Task: estimate the ML-r²SCAN+rVV10 result for SrIrCl6 in C2/c (at 300 K).
Answer: lattice heat diffusivity 0.46 mm²/s

Task: estimate the ML-r²SCAN+U result for RbAuF4 in P-1.
Answer: magnetic moment per atom 0.000 μB per atom

Q: What does ML-r2SCAN meta-GGA give for Mg2Pd4FeGa2 in C2/m, no. 12?
A: The B/G ratio is 3.41.

Q: What does ML-r2SCAN meta-GGA give for La2NdP9O27 in P21, no. 4?
A: The B is 51 GPa.